Estimates, from a fitted model

For each compound: ML-estimated room-temperature thermal conductivity [W/(m K)]; ML-estimated Young modulus [gigapascals]; ML-estimated volume per atom V₀ [Å³]; ML-estimated formation enthalpy per atom [eV/atom]; ML-estimated bulk modulus [gigapascals]
silver ytterbium chromium selenide Ag0.5Yb0.5Cr2Se4: 1.47 67 22 -0.84 76
NbCu3Te0.13S3.87: 3.53 62 21 -0.70 43.1
thulium nickel arsenide TmNiAs: 5.4 150 17.4 -1.08 114
CuCe0.11Sb0.89Te2 (I-42d): 1.15 50 28 -0.24 40.1
cadmium manganese selenide Cd0.19Mn0.81Se: 2.51 37 25 -0.78 47.5
Cr0.67S1.8Se0.2: 3.51 80 18.2 -0.64 50.0
Ho-Co-In compound HoCo2In: 11.9 120 17.5 -0.35 101
Ca6NbBiSe3S7: 0.95 63 25 -1.77 52